Formula; Space group; System; Functional; Result
C₂H₅OS; P2₁/c, no. 14; -; ML-r²SCAN+rVV10; hole mass 5.5 m_e
RhO₂ (11-1); C2/c, no. 15; from the bulk band edges; ML-HSE06; ionization energy 7.49 eV